These calculated values have been blurred a little, so none is exact

approximate r2SCAN gives interstitial Ge diffusion in Al2O3 (R-3c) (corundum, charge 0) an energy barrier for diffusion (excluding formation) (within the (0 0 1) plane) of 1.55 eV.